Surrogate-model predictions

{"compound": "TiO2", "space_group": "P42/mnm", "system": "Zr migration by the interstitial mechanism, rutile, charge +2", "method": "ML-predicted DFT-r2SCAN", "migration barrier [eV]": 1.7}
{"compound": "Si2N2O (disilicon dinitride oxide)", "space_group": "Cmc2_1, #36", "system": "interstitial Cr (Cr_i) diffusion, orthorhombic, triply positive", "method": "ML-predicted DFT-HSE06", "migration barrier [eV]": 0.8}